Source of all values: a machine-learned model estimating the named method's output, not calculations or measurements. Some random noise has been added.

As for the NiAl(110)-on-LaScO3(100) (orthorhombic perovskite structure) interface carrying F at 0.62 monolayer coverage (remark: not checked against measurements), the work of separation after relaxation with ML-predicted r2SCAN comes out at 1.57 J/m2.
The entry for SiO2(0001) (quartz structure) coated with W(110), with a sheet density of 1.2e15 Cl atoms per cm² at the boundary (remark: this method failed a lab check: a work of adhesion's change between two substrates) records the ML-predicted r2SCAN+rVV10 film-substrate work of separation (including relaxation, with the impurity remaining on the surface where it is more stable) as 0.4 J/m².
With the ML-predicted r2SCAN functional, the work of separation (relaxed, with the impurity staying on whichever surface gives the lower energy) for ZrO2-ended cubic perovskite-type BaZrO3(001) coated with TiAl(101), with 8.0 atoms/nm² of C at the boundary (remark: not checked against measurements) works out to 1.07 J/m2.
At the ML-predicted r2SCAN level, the relaxed work of separation (impurity left on the energetically preferred surface) for the Nb(110)/ilmenite-type MgTiO3(10-14) boundary decorated with 6.7e14 atoms/cm² of N (remark: not checked against measurements) is about 1.31 J/m2.
Our ML-predicted r2SCAN+rVV10 estimate of the relaxed film-substrate work of separation for the Bi(0001)/Ti-ended 211 MAX-type Ti2AlN(0001) boundary decorated with Cl impurities at 4.9e14 cm⁻² (remark: this method has passed no lab check, and failed one on pairs that react) is about 0.9 J/m².
System: an overlayer of Ag(001) on cubic perovskite-type SrMoO3(110) with S at an areal density of 4.5 nm^-2 at the buried interface (remark: not checked against measurements); functional: ML-predicted r2SCAN; relaxed separation work (lower of the values for leaving the impurity on the film or on the substrate): 0.67 J/m².
System: Pb(111) bonded to RuB2(110) (ruthenium diboride structure) with 8.2 atoms of N per square nanometre in between (remark: not checked against measurements); functional: ML-predicted r2SCAN; work of separation: 1.1 J/m².
